| compound | symmetry | method | result |
|---|---|---|---|
| Ge2B3 | Cmcm | ML-r2SCAN meta-GGA | mean linear thermal expansion at 300 K 5.8 ppm/K |
| GdY2Cu3Te3 | F-43m | ML-r2SCAN, quasi-harmonic to first order | mean linear thermal expansion at 300 K by r2SCAN 16.5 10⁻⁶/K |
| YMo2Pd | Cmcm | ML-r2SCAN meta-GGA | mean linear thermal expansion at 300 K 8.3 ppm/K |
| Ca2As2O7 | P21212 | ML-r2SCAN, quasi-harmonic to first order | mean linear thermal expansion at 300 K by r2SCAN 9.9 10⁻⁶/K |
| SrPtO3 | Cmcm | ML-r2SCAN, quasi-harmonic to first order | mean linear thermal expansion at 300 K by r2SCAN 7.5 10⁻⁶/K |
| Bi6UO12 | P6322 | ML-r2SCAN, quasi-harmonic to first order | mean linear thermal expansion at 300 K by r2SCAN 10.3 10⁻⁶/K |
| Zr5Pd3 | I4/mcm | ML-r2SCAN, quasi-harmonic to first order | mean linear thermal expansion at 300 K by r2SCAN 9.4 10⁻⁶/K |
| Ti2Pd2Ir | Cmcm | ML-r2SCAN, quasi-harmonic to first order | mean linear thermal expansion at 300 K by r2SCAN 9.8 10⁻⁶/K |
| CrSbS2 | R-3m | ML-r2SCAN, quasi-harmonic to first order | mean linear thermal expansion at 300 K by r2SCAN 10.6 10⁻⁶/K |
| ZnSnP2 | I-42d | ML-r2SCAN meta-GGA | mean linear thermal expansion at 300 K 6.1 ppm/K |
| La2YCo | Pnma | ML-r2SCAN meta-GGA | mean linear thermal expansion at 300 K 10.2 ppm/K |
| Y2TlRuO6 | Ima2 | ML-r2SCAN, quasi-harmonic to first order | mean linear thermal expansion at 300 K by r2SCAN 7.9 10⁻⁶/K |